# Approximate values from a learned model for materials that may not exist (not first-principles results)

Within ML-DFT (r2SCAN), amorphous tantalum silicon yttrium scandium oxynitride (Si/(Ta+Si+Y+Sc) = 0.35, Y/(Ta+Si+Y+Sc) = 0.15, Sc/(Ta+Si+Y+Sc) = 0.05, N/(N+O) = 0.13) (remark: a learned potential made the glass) is found to have a predicted gap with tail states of 3.19 eV.
Within ML-hybrid DFT (HSE06), amorphous Si$_{0.9}$Sc$_{0.1}$O$_{1.95}$ (remark: a learned potential made the glass) is found to have a predicted gap with tail states of 6.09 eV.
Within ML-r2SCAN+D3, amorphous Ge$_{0.17}$Sb$_{0.18}$S$_{0.65}$ (remark: a learned potential made the glass) is found to have a predicted gap without tail states of 2.22 eV.
amorphous Si$_{0.61}$Al$_{0.23}$Mg$_{0.16}$O$_{1.725}$ was studied in ML-DFT (r2SCAN) (remark: a learned potential made the glass), where its predicted gap with tail states equals 4.51 eV.
amorphous Sb93Ti7 oxynitride with 26% N was studied in ML-DFT (r2SCAN) (remark: a learned potential made the glass), where its predicted gap with tail states equals 1.99 eV.
Within ML-DFT (r2SCAN), amorphous Mg$_{0.42}$Ta$_{0.3}$Al$_{0.28}$O$_{1.59}$ (remark: a learned potential made the glass) is found to have a predicted gap with tail states of 3.98 eV.
amorphous Ge$_{0.09}$Si$_{0.19}$Te$_{0.09}$Se$_{0.63}$ was studied in ML-hybrid DFT (HSE06) (remark: a learned potential made the glass), where its predicted gap without tail states equals 2.38 eV.
Within ML-DFT (r2SCAN), amorphous As71La29 oxynitride with 37% N (remark: a learned potential made the glass) is found to have a predicted gap with tail states of 2.61 eV.
Within ML-DFT (r2SCAN), amorphous Si41Ta32Al22Sr5 oxide (remark: a learned potential made the glass) is found to have a predicted gap with tail states of 3.85 eV.
Within ML-r2SCAN+D3, amorphous Si$_{0.24}$Sb$_{0.27}$Se$_{0.49}$ (remark: a learned potential made the glass) is found to have a predicted gap without tail states of 1.58 eV.
amorphous Sr70Si23Y7 oxide was studied in ML-hybrid DFT (HSE06) (remark: a learned potential made the glass), where its predicted gap with tail states equals 4.50 eV.
amorphous Si–As (20 at.% Si and 80 at.% As) was studied in ML-hybrid DFT (HSE06) (remark: a learned potential made the glass), where its predicted gap without tail states equals 1.88 eV.
Within ML-r2SCAN+D3, amorphous Ge$_{0.12}$As$_{0.26}$Sb$_{0.12}$S$_{0.5}$ (remark: a learned potential made the glass) is found to have a predicted gap without tail states of 1.86 eV.
amorphous Si$_{0.87}$Sc$_{0.08}$Al$_{0.05}$O$_{1.94}$ was studied in ML-DFT (r2SCAN) (remark: a learned potential made the glass), where its predicted gap with tail states equals 4.79 eV.
Within ML-hybrid DFT (HSE06), amorphous Ga$_{0.58}$Y$_{0.25}$Ta$_{0.09}$Ti$_{0.08}$O$_{1.63}$ (remark: a learned potential made the glass) is found to have a predicted gap with tail states of 4.61 eV.
Within ML-hybrid DFT (HSE06), amorphous Si82Sr18 oxynitride with 26% N (remark: a learned potential made the glass) is found to have a predicted gap with tail states of 4.44 eV.
amorphous Pb20Ga62Te18 was studied in ML-r2SCAN+D3 (remark: a learned potential made the glass), where its predicted gap without tail states equals 1.43 eV.
Within ML-DFT (r2SCAN), amorphous Sc$_{0.75}$Si$_{0.25}$O$_{1.625}$ (remark: a learned potential made the glass) is found to have a predicted gap with tail states of 4.19 eV.
Within ML-hybrid DFT (HSE06), amorphous Ge$_{0.05}$As$_{0.24}$Sb$_{0.08}$Te$_{0.1}$Se$_{0.53}$ (remark: a learned potential made the glass) is found to have a predicted gap without tail states of 1.99 eV.
amorphous Ge27Sb10Te63 was studied in ML-r2SCAN+D3 (remark: a learned potential made the glass), where its predicted gap without tail states equals 0.91 eV.
Within ML-DFT (r2SCAN), amorphous Ni36Ta24Si24Ba16 oxide (remark: a learned potential made the glass) is found to have a predicted gap with tail states of 3.63 eV.
amorphous Si$_{0.6}$Al$_{0.33}$Mg$_{0.07}$O$_{1.765}$ was studied in ML-hybrid DFT (HSE06) (remark: a learned potential made the glass), where its predicted gap with tail states equals 5.74 eV.
amorphous La$_{0.56}$Si$_{0.2}$Sr$_{0.14}$Al$_{0.1}$O$_{1.53}$ was studied in ML-DFT (r2SCAN) (remark: a learned potential made the glass), where its predicted gap with tail states equals 4.12 eV.
amorphous As$_{0.04}$Sb$_{0.16}$Te$_{0.32}$S$_{0.48}$ was studied in ML-hybrid DFT (HSE06) (remark: a learned potential made the glass), where its predicted gap without tail states equals 1.56 eV.